Estimates for ideal, clean interfaces

Within ML-estimated r²SCAN+rVV10, Fm-3m ZrB12(110) on P63/mmc Mo2GaC(0001) is found to have a work of separation (WoS) of 4.84 J/m2.

Within ML-estimated r²SCAN+rVV10, a CaCN2(01-12)/In4Sn3O12(001) stack is found to have a work of separation (WoS) of 1.09 J/m2.

a LaH2(111)/NaN3(01-12) stack was studied in ML-estimated r²SCAN+rVV10 (remark: this method failed a lab check: work of separation), where its work of separation (WoS) equals 0.63 J/m2.

an YSi(111)/Rb2S(111) stack was studied in ML-estimated r²SCAN+rVV10 (remark: this method failed a lab check: work of separation), where its work of separation (WoS) equals 0.38 J/m2.

Within ML-estimated r²SCAN+rVV10, CoAl(110) on a GeO2(0001) (quartz structure) substrate (remark: this method failed a lab check: a work of adhesion's change between two substrates) is found to have an interfacial cleavage energy of 0.41 J/m2.

a Ta2GaC(0001)/W2B(001) stack was studied in ML-estimated r²SCAN+rVV10, where its work of separation (WoS) equals 5.96 J/m2.

Within ML-estimated r²SCAN+rVV10, a Cu(100)/Ba2Bi2O5(100) stack (remark: this method failed a lab check: work of separation) is found to have a work of separation (WoS) of 1.02 J/m2.

Within ML-estimated r²SCAN+rVV10, Pnma Sb2Se3(100) on I4/mmm SnF4(001) is found to have a work of separation (WoS) of 0.19 J/m2.

Within ML-estimated r²SCAN+rVV10, Pmmn Cu3Ge(001) on Im-3m Na(100) is found to have a work of separation (WoS) of 1.29 J/m2.

Pm-3m ZrRu(100) on R-3m BaGeF6(10-10) was studied in ML-estimated r²SCAN+rVV10 (remark: this method failed a lab check: work of separation), where its work of separation (WoS) equals 2.77 J/m2.

a SrZrN2(10-14)/Rb2TeCl6(110) stack was studied in ML-estimated r²SCAN+rVV10, where its work of separation (WoS) equals 0.74 J/m2.

Within ML-estimated r²SCAN+rVV10, a Ti2GaC(0001)/MoB(001) stack is found to have a work of separation (WoS) of 5.28 J/m2.